Estimates for ideal, clean interfaces

compound, method, remark, result
TiSi2(010) [Cmcm] deposited on cubic Cu3TaSe4(100), ML-estimated r²SCAN+rVV10, this method failed a lab check: work of separation, ideal work of separation (W_sep) 1.41 J/m^2
orthorhombic LaRh(010) deposited on ReO3-type ScF3(110), ML-estimated r²SCAN+rVV10, this method failed a lab check: work of separation, ideal work of separation (W_sep) 0.75 J/m^2
LiTaO3(11−20) covered by Pt3Sn(111), ML-estimated r²SCAN+rVV10, this method failed a lab check: a work of adhesion's change between two substrates, separation work 1.1 J/m^2
TaN-terminated Ta2N(−12−11) covered by Pd(111), ML-estimated r²SCAN+rVV10, "this method has passed no lab check, and failed one on pairs that react", separation work 4.57 J/m^2
Pnma Nb2C(100) on R-3m CuInO2(01-12), ML-estimated r²SCAN+rVV10, this method failed a lab check: work of separation, ideal work of separation (W_sep) 2.55 J/m^2
R-3c Ni3C(11-23) on I4/mmm Pa(110), ML-estimated r²SCAN+rVV10, -, ideal work of separation (W_sep) 4.45 J/m^2
cubic MgPd(111) deposited on cubic Yb(100), ML-estimated r²SCAN+rVV10, -, ideal work of separation (W_sep) 2.75 J/m^2
rhombohedral B6P(10-11) deposited on monoclinic InTaO4(010), ML-estimated r²SCAN+rVV10, -, ideal work of separation (W_sep) 2.11 J/m^2
hexagonal ZrB2(11-20) deposited on orthorhombic Pd7Se4(010), ML-estimated r²SCAN+rVV10, -, ideal work of separation (W_sep) 3.94 J/m^2
WC-terminated W2C(110) covered by NiAl(110), ML-estimated r²SCAN+rVV10, "this method has passed no lab check, and failed one on pairs that react", separation work 3.3 J/m^2
P4/mmm TiAlN2(001) [rock salt (100)] on P63/mmc Mg(10-11), ML-estimated r²SCAN+rVV10, -, ideal work of separation (W_sep) 1.65 J/m^2
hexagonal MgTe(10-10) deposited on orthorhombic AlTaO4(001), ML-estimated r²SCAN+rVV10, -, ideal work of separation (W_sep) 0.57 J/m^2
Fm-3m HfB12(100) on Fm-3m ZrC(100), ML-estimated r²SCAN+rVV10, -, ideal work of separation (W_sep) 3.17 J/m^2
tetragonal CuAl2(110) deposited on CaCu5-type YCo5(0001), ML-estimated r²SCAN+rVV10, -, ideal work of separation (W_sep) 4.67 J/m^2
orthorhombic SrSn(001) deposited on cubic TiNiSn(110), ML-estimated r²SCAN+rVV10, this method failed a lab check: work of separation, ideal work of separation (W_sep) 1.85 J/m^2
hexagonal Mg(0001) deposited on W5Si3-type V5Si3(101), ML-estimated r²SCAN+rVV10, -, ideal work of separation (W_sep) 2.24 J/m^2